Task: estimate the ML-r2SCAN+rVV10 result for glassy (ZnO)$_{0.73}$(WO$_{3}$)$_{0.15}$(TiO$_{2}$)$_{0.12}$ (remark: a learned potential made the glass).
Answer: formation energy per atom (E$_{form}$) -2.0 eV/atom

Task: estimate the ML-DFT-r2SCAN result for amorphous Rh22Co61Zr17 (remark: a learned potential made the glass).
Answer: formation energy per atom (E$_{form}$) -0.1 eV/atom

Q: What does ML-r2SCAN+rVV10 give for glassy Al$_{45}$Mg$_{19}$Te$_{36}$ (at.%) (remark: a learned potential made the glass)?
A: The formation energy per atom (E$_{form}$) is -0.5 eV/atom.

Task: estimate the ML-r2SCAN+rVV10 result for glassy (In$_{2}$O$_{3}$)$_{0.504}$(WO$_{3}$)$_{0.496}$ (remark: a learned potential made the glass).
Answer: formation energy per atom (E$_{form}$) -2.0 eV/atom

Q: What does ML-r2SCAN+rVV10 give for glassy Hf$_{0.52}$Si$_{0.19}$Y$_{0.17}$Zr$_{0.12}$O$_{0.784}$N$_{0.754}$ (remark: a learned potential made the glass)?
A: The formation energy per atom (E$_{form}$) is -2.6 eV/atom.

Task: estimate the ML-r2SCAN+rVV10 result for amorphous Zr67Ge17Hf16 oxide (remark: a learned potential made the glass).
Answer: formation energy per atom (E$_{form}$) -3.4 eV/atom

Q: What does ML-r2SCAN+rVV10 give for glassy Sb$_{28}$Te$_{64}$Se$_{8}$ (at.%) (remark: a learned potential made the glass)?
A: The formation energy per atom (E$_{form}$) is 0.0 eV/atom.

Task: estimate the ML-r2SCAN+rVV10 result for glassy (La$_{2}$O$_{3}$)$_{0.368}$(TiO$_{2}$)$_{0.496}$(Y$_{2}$O$_{3}$)$_{0.135}$ (remark: a learned potential made the glass).
Answer: formation energy per atom (E$_{form}$) -3.7 eV/atom